Machine-learning estimates, not calculations

P6/mmm ScB2 (10-11) grown on Fm-3m NaBr (100) was studied in ML-predicted r2SCAN+rVV10 (remark: this method failed a lab check: work of separation), where its interfacial work of separation equals 0.5 J m⁻². Within ML-predicted r2SCAN+rVV10, I4/mmm Hf3Te2 (001) grown on I4/mcm Ba3TiS5 (001) (remark: this method failed a lab check: work of separation) is found to have an interfacial work of separation of 0.4 J m⁻². Within ML-predicted r2SCAN+rVV10, Fd-3m Bi2Ir2O7 (110) grown on Fm-3m HfO2 (110) (remark: this method failed a lab check: work of separation) is found to have an interfacial work of separation of 3.4 J m⁻². Within ML-predicted r2SCAN+rVV10, P6/mmm MgB2 (10-11) grown on P6/mmm YCu5 (0001) is found to have an interfacial work of separation of 2.8 J m⁻². Within ML-predicted r2SCAN+rVV10, P6_3/mmc YCuO2 (10-10) grown on Fm-3m LiCl (100) is found to have an interfacial work of separation of 0.9 J m⁻². Within ML-predicted r2SCAN+rVV10, P63mc AlN(10-10) on Fm-3m RbBr(100) is found to have an interfacial work of separation of 0.8 J m⁻². P6_3/mmc Ti2InN (0001) grown on P-4m2 AlGaAs2 (100) [zincblende (110)] was studied in ML-predicted r2SCAN+rVV10 (remark: this method failed a lab check: work of separation), where its interfacial work of separation equals 3 J m⁻². Within ML-predicted r2SCAN+rVV10, P-4m2 AlInP2(112) [zincblende (110)] on P21/c Ca3WO6(10-1) is found to have an interfacial work of separation of 1.5 J m⁻². Within ML-predicted r2SCAN+rVV10, TaN-terminated Ta2N (−12−11) (ε-Fe2N type) with a NiAl (110) overlayer (remark: this method has passed no lab check, and failed one on pairs that react) is found to have an interfacial work of separation of 3.4 J m⁻². P6_3/mcm Zr5Al3C (0001) grown on Pnma Ru2Si (100) was studied in ML-predicted r2SCAN+rVV10, where its interfacial work of separation equals 4.8 J m⁻². Within ML-predicted r2SCAN+rVV10, Fm-3m Au(100) on Fm-3m K2S(110) (remark: this method failed a lab check: work of separation) is found to have an interfacial work of separation of 0.8 J m⁻². Within ML-predicted r2SCAN+rVV10, Pm-3m YAg (111) grown on Fm-3m Pb (100) is found to have an interfacial work of separation of 1.8 J m⁻². Within ML-predicted r2SCAN+rVV10, Pnma Pt2Ge3 (100) grown on Pnma Nb2C (100) is found to have an interfacial work of separation of 3.9 J m⁻². Within ML-predicted r2SCAN+rVV10, I4/mmm Sr2ZnN2 (001) grown on R-3m Ca2PI (10-14) is found to have an interfacial work of separation of 0.6 J m⁻². Fm-3m Ag (111) grown on Pm-3m SrTl (110) was studied in ML-predicted r2SCAN+rVV10, where its interfacial work of separation equals 1.6 J m⁻². Within ML-predicted r2SCAN+rVV10, P-6m2 TaN (11-20) grown on P4/nmm HfSiS (001) is found to have an interfacial work of separation of 1.6 J m⁻².